Machine-learning estimates, not calculations

| formula | functional | remark | result |
|---|---|---|---|
| Mo3Ge (100) (Pm-3n) on GeS (100) (Pnma) | surrogate r2SCAN+rVV10 | this method failed a lab check: work of separation | separation work 2.25 J/m2 |
| Ni2Si (100) (Pnma) on IrF3 (10-14) (R-3c) | surrogate r2SCAN+rVV10 | this method failed a lab check: work of separation | separation work 2.85 J/m2 |
| ScAl3 (100) (Pm-3m) on TiAl (001) (P4/mmm) | surrogate r2SCAN+rVV10 | - | separation work 5 J/m2 |
| Zn(0001) on CaF2(110) (fluorite structure) | surrogate r2SCAN+rVV10 | this method failed a lab check: a work of adhesion's change between two substrates | ideal work of separation (W_sep) 0.48 J/m2 |
| Cmmm BiTi8O7(010) on P63/mmc WB2(0001) | surrogate r2SCAN+rVV10 | - | separation work 3.52 J/m2 |
| Ru5Si3 (010) (Pbam) on PbS (100) (Fm-3m) | surrogate r2SCAN+rVV10 | this method failed a lab check: work of separation | separation work 1.75 J/m2 |
| Pd (111) (Fm-3m) on Pd2Ge (10-10) (P-62m) | surrogate r2SCAN+rVV10 | - | separation work 3.32 J/m2 |
| Sc2C (0001) (P-3m1) on InTe (110) (Fm-3m) | surrogate r2SCAN+rVV10 | - | separation work 2.32 J/m2 |
| Re (0001)/β-silicon nitride-structured Si3N4 (10−10) | surrogate r2SCAN+rVV10 | this method failed its lab check | ideal work of separation (W_sep) 2.7 J/m2 |
| LiPd (10-11) (P-6m2) on YSi2 (10-11) (P6/mmm) | surrogate r2SCAN+rVV10 | - | separation work 2.18 J/m2 |
| MnAl (001) (P4/mmm) on MoB (001) (I41/amd) | surrogate r2SCAN+rVV10 | - | separation work 4.6 J/m2 |
| P6/mmm MgB2(10-10) on C2/m As2Te3(001) | surrogate r2SCAN+rVV10 | this method failed a lab check: work of separation | separation work 1.47 J/m2 |
| R-3m B13C2(0001) on Pm-3n V3Si(111) | surrogate r2SCAN+rVV10 | - | separation work 4.46 J/m2 |
| TiW (100) (Fd-3m) [bcc (100)] on GaSe (0001) (P-6m2) | surrogate r2SCAN+rVV10 | this method failed a lab check: work of separation | separation work 2.08 J/m2 |
| Ca(001) on NaCl(110) (rock salt structure) | surrogate r2SCAN+rVV10 | this method failed a lab check: a work of adhesion's change between two substrates | ideal work of separation (W_sep) 0.51 J/m2 |
| Be (10-10) (P63/mmc) on SrO (100) (Fm-3m) | surrogate r2SCAN+rVV10 | this method failed a lab check: work of separation | separation work 1.62 J/m2 |